Estimates, from a fitted model

compound | ML-estimated lattice thermal conductivity [W/(m K)]
Ge4TeS0.2Se2.8 is 0.95
SrZnPd2 is 2.43
Ca5In2As6 is 1.46
Ag2ZnSiSe4 is 0.444
RuSeO2 is 12.7
BaK2O2 is 1.99
La0.91Os3.95Ru0.05Sb11.97 is 1.83
Nb0.8Os0.2Ni0.8Sb is 2.75